ML estimates for materials that may not exist.

Formula, Symmetry, System, Functional, Remark, Transition level above valence band (0/-1) [eV]
Ag3VS4, P-43m, interstitial S, ML-hybrid DFT (HSE06), further charges may be stable, 1.5